{"compound": "Rb3Br2Cl", "space_group": "P-3m1", "method": "ML-r2SCAN and r2SCAN+rVV10", "total (electronic + ionic) dielectric constant": 4.72}
{"compound": "Sr2MnZn3Co4F20", "space_group": "Cmc2_1", "method": "ML-r2SCAN+U", "hole mass [mₑ]": 36}
{"compound": "rutile-structured ZnF2(110)/Co(0001) interface", "method": "ML-r2SCAN+rVV10", "remark": "this method failed a lab check", "work of separation [J m-2]": 0.79}
{"compound": "BaMgV2O7", "space_group": "C2", "system": "Mg migration by the vacancy mechanism, charge: 2, path: the easiest", "method": "ML-r2SCAN on a learned potential's paths", "diffusion energy barrier [eV]": 1.53}
{"compound": "orthorhombic perovskite LaCrO3(100)/cubic ZrN(100) interface", "method": "ML-r2SCAN+rVV10", "remark": "this method failed a lab check", "work of separation [J m-2]": 2.16}
{"compound": "CuZn(110)–SnS2 monolayer interface", "method": "ML-r2SCAN+rVV10 with HSE06 band edges", "remark": "this method failed a lab check", "electron Schottky barrier [eV]": 0.66}
{"compound": "BaY2Si2O7F2", "space_group": "P-1", "system": "(10-3)-oriented surface, from the bulk band edges", "method": "ML-HSE06", "VBM depth below vacuum [eV]": 7.91}
{"compound": "BaSrAlTaO6", "space_group": "F-43m", "method": "ML-r2SCAN", "total (electronic + ionic) dielectric constant": 26.5}
{"compound": "monolayer GaSe on TaC(100)", "method": "ML-r2SCAN+rVV10", "energy per unit area to separate the interface into unrelaxed slabs [J m-2]": 0.61}
{"compound": "InxGa1−xP (x = 0.8125)/InxAl1−xAs (x = 0.4375) interface on a (001) InP substrate", "method": "ML-HSE06 + spin-orbit coupling", "remark": "this method failed a lab check", "valence band discontinuity ΔEv (positive if higher in In0.8125Ga0.1875P) [eV]": -0.10}
{"compound": "HfZrIr4Ag2", "space_group": "P4/mmm", "method": "ML-r2SCAN", "bulk modulus B0 [GPa]": 221}
{"compound": "ScIr2 contact to AlGaAs2(110)", "method": "ML-r2SCAN", "interface energy E_int [J m-2]": 0.41}
{"compound": "sodium thulium indium selenide (Na3Tm2InSe6)", "space_group": "C2/m", "system": "manganese at the indium position", "method": "ML-HSE06", "remark": "further charges may be stable; 4f levels left out", "charge-state transition level (+/0) referenced to the VBM [eV]": 0.26}
{"compound": "BiCuPO", "space_group": "P4/nmm", "method": "ML-r2SCAN", "bulk modulus B0 [GPa]": 71}
{"compound": "Ga10H10O2N2", "space_group": "P21/m", "method": "ML-r2SCAN+rVV10", "electron effective mass [mₑ]": 0.66}
{"compound": "Be4OS3", "space_group": "P-43m", "system": "migration of the beryllium vacancy, ion charge: 2, path: the easiest", "method": "ML-r2SCAN+rVV10 on a learned potential's paths", "diffusion energy barrier [eV]": 1.31}